A fitted model's guesses for known or invented materials (not calculations)

Sc₆PdAu₅ (Cmmm, #65), neutral vacant Sc site (VSc), under scandium-rich conditions by ML-DFT (r2SCAN) → change of net moment 0.0 μB
LuO2 (C2/m), neutral Lu vacancy, Lu-rich by ML-r2SCAN+U → change of net moment 2.3 μB
palladium dioxide (C2/c, #15), neutral vacant O site (VO), under oxygen-rich conditions by ML-DFT (r2SCAN) → change of net moment 0.0 μB
melilite-type Sr₂ZnGe₂OS₆, neutral vacant Sr site (VSr), under strontium-rich conditions by ML-DFT (r2SCAN) → change of net moment 0.0 μB
Nb₃Au₂ (P4/mbm, #127), neutral vacant Nb site (VNb), under niobium-rich conditions by ML-DFT (r2SCAN) → change of net moment 0.0 μB
lanthanum aluminate (R32, #155), neutral vacant O site (VO), under oxygen-rich conditions by ML-DFT (r2SCAN) → change of net moment 0.0 μB
Bi2O3 (Pccn), neutral O vacancy, O-rich by ML-DFT (r2SCAN) → change of net moment 0.0 μB
SrGe₄O₉ (C2, #5), neutral vacant Ge site (VGe), under germanium-rich conditions by ML-DFT (r2SCAN) → change of net moment 0.0 μB
MgZn₂Te₃ (Cc, #9), neutral vacant Te site (VTe), under tellurium-rich conditions by ML-DFT (r2SCAN) → change of net moment 0.0 μB
Ni₂TiGe (Fm-3m, #225), neutral vacant Ti site (VTi), under titanium-rich conditions by ML-DFT (r2SCAN) → change of net moment 0.0 μB
MnGe₃ (Pm-3m, #221), neutral vacant Ge site (VGe), under germanium-rich conditions by ML-DFT (r2SCAN) → change of net moment 0.1 μB
HfAl₂N₂ (P-3m1, #164), neutral vacant Al site (VAl), under aluminum-rich conditions by ML-DFT (r2SCAN) → change of net moment 0.0 μB
B-type terbium(III) oxide, neutral vacant O site (VO), under oxygen-rich conditions by ML-DFT (r2SCAN) (remark: 4f moments left out) → change of net moment 0.0 μB
Ta₃ScAl₂O (Fd-3m, #227), neutral vacant Ta site (VTa), under tantalum-rich conditions by ML-DFT (r2SCAN) → change of net moment 0.0 μB
Ti₇SiN₈ (Fm-3m, #225), neutral vacant N site (VN), under nitrogen-rich conditions by ML-DFT (r2SCAN) → change of net moment 0.0 μB
Cu₅Sn₂Te₇ (C2, #5), neutral vacant Cu site (VCu), under copper-rich conditions by ML-DFT (r2SCAN) → change of net moment 0.0 μB